Estimates, from a fitted model

Table. ML-estimated band gap [electronvolts].
Fe$_{3}$Gd$_{2}$Sb$_{4}$S$_{12}$ is 0.89
CsLa$_{0.95}$In$_{0.05}$CdTe$_{3}$ is 2.01
Zn$_{0.94}$Hg$_{0.06}$Se is 2.22
CaF$_{3}$Na is 10.81
Ba$_{2.95}$Eu$_{0.05}$Al$_{2}$O$_{6}$ is 5.06
Co$_{3}$Mg$_{2}$Sr$_{4}$H$_{18}$ is 2.31
CdTm$_{2}$Ge$_{4}$O$_{12}$ is 4.57
Pb$_{0.97}$Sr$_{0.03}$Br$_{2}$ is 3.72
Zn$_{2}$SrS$_{2}$O is 3.47
Zn3SnS5 is 2.63
AgAl$_{0.26}$Ga$_{0.74}$O$_{2}$ is 2.59
Na$_{2}$CdGeS$_{1.9}$Se$_{2.1}$ is 2.59
PdYb$_{2}$CaS$_{6}$ is 1.01
ScRbSe$_{2}$ is 2.40
Cd0.92Zn0.08PSe3 is 2.30
MgCdSi2P4 (I-4) is 2.23
Cs$_{2}$WO$_{1.42}$Cl$_{4.58}$ is 1.46
Sr2CdNi2Se2O2 is 1.00
GaY$_{4}$SbO$_{9}$ is 4.02
KV$_{3}$B$_{6}$Pb$_{3}$O$_{20}$ is 2.85
HfS$_{0.33}$Se$_{1.67}$ is 1.28
Y4Cu3WO12 is 2.14
SrMgZnN2 is 2.17
As2SI2O11 is 3.42
CaGeN$_{2}$ is 3.71
Ga$_{1.2}$Co$_{0.8}$O$_{3}$ is 2.47
NaSb0.88Bi0.12Se2 is 1.08
InP$_{0.73}$Sb$_{0.27}$ is 0.86
La4InGaO9 is 4.50
SnTe$_{0.3}$S$_{0.7}$ is 0.80
NaCaAs is 1.45
Bi$_{0.01}$Ga$_{0.99}$NiO$_{2}$ is 2.04